Output of a DFT surrogate for known or invented materials

## amorphous (GeO₂)₀.₆₇₅(Ta₂O₅)₀.₃₂₅
ML-r²SCAN+rVV10 results
remark: a learned potential made the glass
elastic modulus: 72 GPa

## amorphous Co₇₀Ge₃₀
ML-r²SCAN+rVV10 results
remark: a learned potential made the glass
elastic modulus: 135 GPa

## amorphous Ge₁₂Si₇₅As₁₁Te₂ (at.%)
ML-r²SCAN+rVV10 results
remark: a learned potential made the glass
elastic modulus: 89 GPa

## amorphous (SnO₂)₀.₇₉₆(GeO₂)₀.₁₂₂(SiO₂)₀.₀₆₁(Al₂O₃)₀.₀₂
ML-r²SCAN+rVV10 results
remark: a learned potential made the glass
elastic modulus: 116 GPa

## amorphous Co77Zr13B8Fe2
ML-r2SCAN results
remark: a learned potential made the glass; the modulus is about 15% above a fully relaxed glass's
elastic modulus: 144 GPa

## amorphous Si64La28Ba8 oxide
ML-r²SCAN+rVV10 results
remark: a learned potential made the glass
elastic modulus: 67 GPa

## amorphous Si75Ca17Au8 oxide
ML-r²SCAN+rVV10 results
remark: a learned potential made the glass
elastic modulus: 63 GPa

## amorphous Sn59Nb29Ta12 oxide
ML-r²SCAN+rVV10 results
remark: a learned potential made the glass
elastic modulus: 107 GPa

## amorphous (Ta₂O₅)₀.₅₈(ZrO₂)₀.₃₁₉(Bi₂O₃)₀.₁₀₁
ML-r²SCAN+rVV10 results
remark: a learned potential made the glass
elastic modulus: 93 GPa

## amorphous Ta₀.₅₂Si₀.₄₈O₁.₈₅N₀.₂₈
ML-r²SCAN+rVV10 results
remark: a learned potential made the glass
elastic modulus: 88 GPa

## amorphous Si₀.₇₄Sr₀.₁₄Ge₀.₁₂O₀.₆₇N₀.₇₉
ML-r²SCAN+rVV10 results
remark: a learned potential made the glass
elastic modulus: 129 GPa

## amorphous (PbO)₀.₆₆₃(Ta₂O₅)₀.₂₂₇(GeO₂)₀.₁₁
ML-r²SCAN+rVV10 results
remark: a learned potential made the glass
elastic modulus: 44.3 GPa

## amorphous (ZrO₂)₀.₉₃₆(Lu₂O₃)₀.₀₆₄
ML-r²SCAN+rVV10 results
remark: a learned potential made the glass
elastic modulus: 138 GPa

## amorphous Te₆₁Se₃₉ (at.%)
ML-r²SCAN+rVV10 results
remark: a learned potential made the glass
elastic modulus: 17.4 GPa

## amorphous Zn₀.₈₄Al₀.₁₃Ca₀.₀₃O₀.₈N₀.₁₈
ML-r²SCAN+rVV10 results
remark: a learned potential made the glass
elastic modulus: 97 GPa

## amorphous (TiO₂)₀.₅₅₉(Al₂O₃)₀.₂₄₂(ZrO₂)₀.₁₉₉
ML-r²SCAN+rVV10 results
remark: a learned potential made the glass
elastic modulus: 140 GPa